Formula  Theory  Remark  Barrier height for holes going from the first layer to the second layer [eV]
Si0.8125Ge0.0625Sn0.125/Si1−xGex (x = 0.28125) heterostructure, coherently strained to (001)-oriented Ge  ML-HSE06 + spin-orbit coupling  this method failed a lab check  0.01